Machine-learning estimates, not calculations

crystal, theory, remark, work of separation [J/m²]
R-3m RbDyO₂(0001)/Pnma SrCO₃(001) stack, ML-r2SCAN+rVV10, -, 0.57
Pm-3n Nb₃Ge(111)/I4/mmm TiAl₃(101) stack, ML-r2SCAN+rVV10, -, 3.82
Pmmn Cu₃Al(001)/F-43m InAs(111)A stack, ML-r2SCAN+rVV10, this method failed a lab check: work of separation, 1.36
P-6m2 TaN(10-11)/Cmc2₁ Ge₂ON₂(110) stack, ML-r2SCAN+rVV10, this method failed a lab check: work of separation, 3.16
Fm-3m ZrN(100)/P2₁ HfZrO₄(001) [ferroelectric hafnia (100)] stack, ML-r2SCAN+rVV10, this method failed a lab check: work of separation, 2.18
P2₁/c Pt₅Se₄(001)/Pm-3m HfRu(100) stack, ML-r2SCAN+rVV10, -, 3.48
P63/mmc Mg(0001) on P21/c MoO2(100), ML-r2SCAN+rVV10, -, 1.88
Im-3m Cr(111)/C2/c Nb₂O₅(100) stack, ML-r2SCAN+rVV10, this method failed a lab check: work of separation, 2.58
Fm-3m Ir(100)/Pca2₁ HfO₂(100) stack, ML-r2SCAN+rVV10, this method failed a lab check: work of separation, 1.9
Pm-3m BaMoO₃(110)/C2/c Nb₂O₅(001) stack, ML-r2SCAN+rVV10, this method failed a lab check: work of separation, 1.6
P4/mmm TaRu(101) on Pmn21 Te2SO7(010), ML-r2SCAN+rVV10, this method failed a lab check: work of separation, 0.92
Sn(100) deposited on Sr-terminated SrSnO₃(010), ML-r2SCAN+rVV10, this method failed a lab check: a work of adhesion's change between two substrates, 0.75
Ta(110) on Na2O(111) (antifluorite structure), ML-r2SCAN+rVV10, this method failed a lab check: a work of adhesion's change between two substrates, 0.47
P4/mbm Nb₃Si₂(100)/I4/m Ti₅Se₄(110) stack, ML-r2SCAN+rVV10, -, 2.66
Fm-3m Al(100)/P6₃/m Ti₃Se₄(10-10) stack, ML-r2SCAN+rVV10, -, 1.35
Pm-3m ThRh₃(111)/Pm-3m SrHg(110) stack, ML-r2SCAN+rVV10, -, 2.21